Q: What does ML-HSE06 give for Ca20TeSe12S3O4 (P-1)?
A: The predicted energy gap is 2.9 eV.